compound; symmetry; functional; remark; result
LaNi6Cu4; P-6m2, hexagonal; ML-r²SCAN; -; shear modulus G 57 GPa
Sr0.5Ca0.5ZrO3/SrSnO3 on Sr0.5Pb0.5SnO3(001); -; an ML model of a dielectric-dependent hybrid+SOC; this method failed a lab check; E_v(first layer) - E_v(second layer) 0.1 eV
amorphous titanium-carbon-oxygen-hydrogen (61 at.% Ti, 24 at.% C, 8 at.% O and 7 at.% H, ρ = 2.171 g/cm³); -; ML-r2SCAN+rVV10; a learned potential made the glass; per-atom formation energy -0.7 eV/atom
BeSiN2 (beryllium silicon nitride); I-42d, tetragonal; ML-HSE; -; electronic contribution to the dielectric constant 4.2